Surrogate-model predictions

Hf0.5Zr0.5O2 in hafnia's polar orthorhombic form, with Hf and Zr in alternate (001) planes, complex of a vacancy left by a missing Zr atom and substitutional Ge on the Hf site at nearest-neighbour separation
functional: ML-HSE06
remark: shallow levels aren't counted
energy of the 0/-1 transition below the conduction band bottom: 4.04 eV